## NbN/Si(111) contact
ML-r2SCAN results
interfacial energy: 0.42 J m⁻²

## TiB2/Si(111) contact, with segregated Sc
ML-r2SCAN results
interfacial energy: 1.34 J m⁻²